Output of a DFT surrogate for materials that may not exist (not first-principles results):

Within ML-r2SCAN meta-GGA, Te4Si5O18 (space group C2/c, monoclinic) (remark: without LO-TO splitting) is found to have an ω_max(Γ) of 1121 cm-1.
Within ML-r2SCAN+rVV10, In3RuO6F2 (space group P2_12_12, orthorhombic) is found to have a G of 62 GPa.
Within ML-r2SCAN+rVV10, amorphous silicon magnesium oxide (Mg/(Si+Mg) = 0.26) (remark: a learned potential made the glass) is found to have a dens. of 2.45 g/cm3.
Cs2Hf2AlFeO8 (space group P-1, triclinic) was studied in ML-HSE06 hybrid DFT, where its enthalpy of formation equals -2.76 eV atom⁻¹.
Within an ML model of a dielectric-dependent hybrid + SOC, a β-In0.5Ga1.5O3/β-Al0.25In0.25Ga1.5O3 heterostructure on a (001) β-Ga2O3 substrate (remark: this method failed a lab check) is found to have a valence-band edge of the first layer above that of the second layer of 0.10 eV.
YZn2Ge3O9 (space group Cm, monoclinic) (for T = 300 K) was studied in ML-r2SCAN meta-GGA, where its κL (isotopically pure) equals 2.44 W/mK.
Within ML-RPBE, a (100)-oriented Zr2Si3N4 surface (space group C2/m, monoclinic) is found to have an OH adsorption energy (RPBE) of -1.10 eV.
GaAl2As3 (space group Cc, monoclinic) was studied in ML-r2SCANh, where its ε∞ equals 8.8.
Within ML-r2SCAN meta-GGA, the TiSi/BAs (110) interface is found to have an energy per unit interface area of 1.05 J/m2.
Within ML-r2SCAN+rVV10 with HSE06 band edges, rhombohedral Ti8C5 (01-15) on trigonal Te (10-10) (remark: this method failed a lab check) is found to have an electron Schottky barrier of 0.32 eV.
Within ML-r2SCAN+U and HSE06, CaTi19W2O34 (space group P3m1) is found to have a static k value of 23.1.
AlIrSeS2 (space group Pnma, orthorhombic) was studied in ML-HSE06+D3, where its static k value equals 9.5.